Estimated by a model fitted to DFT

Task: estimate the ML-predicted r2SCAN+rVV10 result for Ni(001) on Mo2C(110) (ζ-Fe2N structure) (remark: this method has passed no lab check, and failed one on pairs that react).
Answer: W_sep 4.23 J/m2

Q: What does ML-predicted r2SCAN+rVV10 give for Al(111) on SiC(10−10) (4H structure) (remark: this method failed its lab check)?
A: The W_sep is 2.6 J/m2.